ML estimates for materials that may not exist

Formula & Theory & n-SBH [eV] \\
\hline
Ag(001) on SrSnO3(001) (orthorhombic perovskite structure) & ML-r2SCAN+rVV10 with HSE06 band edges & 0.4 \\